Surrogate-model predictions

We ran estimated r2SCAN+rVV10 on orthorhombic MoP2 (010) with a tetragonal PdHg (101) overlayer and found that its separation work is 2.1 J/m2.
When I4/mcm Pt3Ge(101) on C2/m Ga2O3(100) is calculated with estimated r2SCAN+rVV10 (remark: this method failed a lab check: work of separation), the separation work is 0.9 J/m2.
When orthorhombic Sr2Nb2O7 (010) with a tetragonal LaOF (001) overlayer is calculated with estimated r2SCAN+rVV10, the separation work is 0.9 J/m2.
We ran estimated r2SCAN+rVV10 on the La (111)/LaPO4 (010) (monazite structure) interface (remark: this method failed a lab check: a work of adhesion's change between two substrates) and found that its ideal work of separation (W_sep) is 1 J/m2.
When CaCu5-type YCo5 (10-10) with a tetragonal Nb5Si3 (100) overlayer is calculated with estimated r2SCAN+rVV10, the separation work is 4.5 J/m2.
We ran estimated r2SCAN+rVV10 on rock-salt LiI (100) with a hexagonal NbN (10-10) overlayer (remark: this method failed a lab check: work of separation) and found that its separation work is 0.4 J/m2.
We ran estimated r2SCAN+rVV10 on hexagonal Tb (0001) with an orthorhombic Cu3Ge (001) overlayer and found that its separation work is 2.9 J/m2.
We ran estimated r2SCAN+rVV10 on Fm-3m Ni(110) on P-3m1 Nd2O2Se(01-11) (remark: this method failed a lab check: work of separation) and found that its separation work is 1.8 J/m2.
We ran estimated r2SCAN+rVV10 on C2/c MgGeO3(11-1) on I4/mmm Cs2HgO2(101) and found that its separation work is 1.1 J/m2.
When R-3m MoB2(10-14) on Fm-3m NbN(100) is calculated with estimated r2SCAN+rVV10, the separation work is 2.9 J/m2.
When Ni(001) on W2C(111) (ζ-Fe2N structure) is calculated with estimated r2SCAN+rVV10 (remark: this method has passed no lab check, and failed one on pairs that react), the ideal work of separation (W_sep) is 4.2 J/m2.
When Pm-3m BaZrO3(100) on R-3m CuAlO2(01-12) is calculated with estimated r2SCAN+rVV10, the separation work is 1.7 J/m2.
When hexagonal LaGa2 (10-11) with a hexagonal HfB2 (0001) overlayer is calculated with estimated r2SCAN+rVV10, the separation work is 3.2 J/m2.
We ran estimated r2SCAN+rVV10 on kagome CoSn (0001) with a hexagonal Ti (10-11) overlayer and found that its separation work is 4.7 J/m2.
We ran estimated r2SCAN+rVV10 on trigonal MgI2 (01-11) with a zinc-blende AlSb (111)B overlayer and found that its separation work is 0.3 J/m2.
We ran estimated r2SCAN+rVV10 on orthorhombic PbZrO3 (001) with a cubic CsPbBr3 (100) overlayer and found that its separation work is 1 J/m2.